Approximate values from a learned model (not simulated directly):

ML-r2SCAN+rVV10 run on Sr₂BrN₃ [P4̄m2, no. 115] finished: electron effective mass along the c axis = 1.71 mₑ
ML-r2SCAN run on Ni₂Fe₂Cr [P1̄, no. 2] finished: mean sound velocity v_m = 3.37 km/s
ML-r2SCAN run on Ba2PtGa2 [R-3m] finished: solar absorptance of an opaque sample = 47.0 %
ML-r2SCAN+rVV10 shifted to the HSE06 gap run on NpTlBr₆ [C2/m, no. 12] finished: 589 nm birefringence = 0.35
ML-r2SCAN+rVV10 run on Sn₂Nb₁₇Ba₉O₅₁ [P4/m, no. 83] finished: imaginary part of the interband dielectric function at 1 eV = 0.72
ML-r2SCAN run on Nb₃TaSc₃Hf₂N₄O₆ [C2/m, no. 12] finished: daylight transmittance of a 10 nm film = 38.4 %
ML-r2SCAN+U run on Cu₂Ca₃RaO₆ [Cm, no. 8] finished: maximum spin moment within an atomic sphere = 0.57 Bohr magnetons
ML-r2SCAN run on Mg4IrPt5 [P4/mmm] finished: perceptual lightness L* = 84.5
ML-r2SCAN run on ZnMn₂V₂ [P4/mbm, no. 127] finished: spin polarization of the current = 35 %
ML-r2SCAN+U and HSE06 run on MoCoSr₄O₈ [C2/m, no. 12] finished: n = 2.07
ML-r2SCAN run on Mn2Co5Si4Pt8 [Pnnm] finished: minimum reflectance of the dip = 50.2 %
ML-r2SCAN run on In₃Ti₉ZrC₇ [I4, no. 79] finished: optical reflectivity R at 550 nm = 49.1 %
ML-r2SCAN run on AgPd₃Sc₈ [P4/mmm, no. 123] finished: modulus of elasticity = 98 GPa
ML-r2SCAN run on AgTaAs₂O₈ [C2/m, no. 12] finished: highest infrared intensity among the vibrational modes = 3015 km/mol
ML-r2SCAN+rVV10, against HSE06's band edges run on HgCu₂SiTe₃S [Cm, no. 8], Cl interstitial defect finished: deepest defect transition level, from the nearer of the VBM and CBM = 0.255 eV
ML-r2SCAN+rVV10 run on TlAgCa2Cl6 [R3] finished: hole effective mass along [001] = 10.2 mₑ
ML-r2SCAN run on Al₅Rh₆Mn [Cmmm, no. 65] finished: largest atomic magnetic moment = 3.9 Bohr magnetons
ML-r2SCAN run on PdAsTe [P2₁3, no. 198] finished: cohesion energy = 3.38 eV per atom
ML-r2SCAN+rVV10 run on AgAlTe2 [I-42d] finished: linear pressure coefficient of E_g = 85 meV/GPa
ML-r2SCAN+rVV10 and r2SCAN run on HfAg₂Sr₂Se₅ [C2/m, no. 12] finished: highest infrared intensity among the vibrational modes = 663 km/mol
ML-r2SCAN run on MgTiSc [Cmcm, no. 63] finished: second-order elastic constant C12 = 36 GPa
ML-r2SCAN+rVV10 with HSE06 band edges run on Ti₃AlC(100)/CaMg₂Bi₂(0001) contact (remark: this method failed a lab check) finished: hole barrier height = 0.13 eV
ML-r2SCAN run on Co₂MgSe₄ [Fd3̄m, no. 227], at 300 K finished: median group velocity of heat-carrying phonons = 2.52 km/s
ML-r2SCAN run on RhGaMgO₄ [P4₁22, no. 91] finished: n = 2.19